Surrogate-model predictions

Fm-3m Co(100) on P-3m1 ZrS2(0001) / ML-estimated r²SCAN+rVV10 (remark: this method failed a lab check: work of separation) / ideal work of separation (W_sep): 1.58 J/m²
cubic ScAl3 (110)/tetragonal Ta2Se (001) / ML-estimated r²SCAN+rVV10 / ideal work of separation (W_sep): 0.94 J/m²
orthorhombic PdSi (011)/α-Pt2Si (101) / ML-estimated r²SCAN+rVV10 / ideal work of separation (W_sep): 2.47 J/m²
hexagonal Mo2GaC (0001)/C15 ZrW2 (111) / ML-estimated r²SCAN+rVV10 / ideal work of separation (W_sep): 6.45 J/m²
orthorhombic Ba2PdF6 (100)/tetragonal Ba2CaWO6 (001) / ML-estimated r²SCAN+rVV10 / ideal work of separation (W_sep): 1.35 J/m²
C2/m Ni3Sn4(001) on I41/amd YSi2(001) / ML-estimated r²SCAN+rVV10 / ideal work of separation (W_sep): 2.27 J/m²
L21 Co2MnAl (111)/cubic NiMnSb (100) / ML-estimated r²SCAN+rVV10 / ideal work of separation (W_sep): 3.86 J/m²
bcc W (100)/hexagonal MoSe2 (0001) / ML-estimated r²SCAN+rVV10 (remark: this method failed a lab check: work of separation) / ideal work of separation (W_sep): 1.62 J/m²
tetragonal Ti2N (210)/L10 MnPt (110) / ML-estimated r²SCAN+rVV10 / ideal work of separation (W_sep): 3.71 J/m²
Fm-3m Cu(111) on Fd-3m LaMg2(111) / ML-estimated r²SCAN+rVV10 / ideal work of separation (W_sep): 2.53 J/m²
R-3m Bi(01-12) on Fd-3m MgCu2(110) / ML-estimated r²SCAN+rVV10 / ideal work of separation (W_sep): 1.75 J/m²
hexagonal NbAu2 (10-10)/C49 ZrSi2 (021) / ML-estimated r²SCAN+rVV10 / ideal work of separation (W_sep): 3.61 J/m²
cubic YB12 (110)/cubic Li2Te (110) / ML-estimated r²SCAN+rVV10 (remark: this method failed a lab check: work of separation) / ideal work of separation (W_sep): 1.03 J/m²
tetragonal TaO2 (100)/cubic Pd3Sn (100) / ML-estimated r²SCAN+rVV10 / ideal work of separation (W_sep): 1.64 J/m²
fcc Cu (100)/orthorhombic SrSn (111) / ML-estimated r²SCAN+rVV10 / ideal work of separation (W_sep): 1.83 J/m²
tetragonal Ti4O5 (100)/cubic LaTe (100) / ML-estimated r²SCAN+rVV10 / ideal work of separation (W_sep): 1.25 J/m²
antiperovskite Ti3AlN (100)/hexagonal BaAgP (10-10) / ML-estimated r²SCAN+rVV10 (remark: this method failed a lab check: work of separation) / ideal work of separation (W_sep): 1.21 J/m²
tetragonal K2UO4 (001)/cubic RbCl (100) / ML-estimated r²SCAN+rVV10 / ideal work of separation (W_sep): 0.23 J/m²
orthorhombic GeS (001)/rhombohedral RbTbSe2 (0001) / ML-estimated r²SCAN+rVV10 / ideal work of separation (W_sep): 0.29 J/m²
tetragonal Zr2Si (101)/TiO2 (112) [I41/amd] / ML-estimated r²SCAN+rVV10 (remark: this method failed a lab check: work of separation) / ideal work of separation (W_sep): 2.22 J/m²
Fm-3m Rb2Se(110) on R-3m Ba3V2O8(01-12) / ML-estimated r²SCAN+rVV10 / ideal work of separation (W_sep): 0.78 J/m²
Mg (0001)/Sr-terminated SrZrO3 (010) interface / ML-estimated r²SCAN+rVV10 (remark: this method failed a lab check: a work of adhesion's change between two substrates) / separation work: 0.74 J/m²
fcc Co (100)/cubic Ca3SnO (110) / ML-estimated r²SCAN+rVV10 (remark: this method failed a lab check: work of separation) / ideal work of separation (W_sep): 1.71 J/m²
Au(001) on ZrSiO4(100) (zircon structure) / ML-estimated r²SCAN+rVV10 (remark: this method failed a lab check: a work of adhesion's change between two substrates) / separation work: 0.71 J/m²